Li4ZnAs2 (space group R-3m, #166); ML-r²SCAN and r²SCAN+rVV10; refractive index: 2.6
Cd(H2PO2)2 (space group C2/c, #15); ML-r²SCAN, of the electrons alone, at long wavelengths; refractive index: 1.64
Sr2MgUInAsO10 (space group C2/c, #15); ML-HSE06; refractive index: 1.9
Mn3Cu3Mo3AsO19 (space group R3m, #160); ML-HSE06; refractive index: 2.4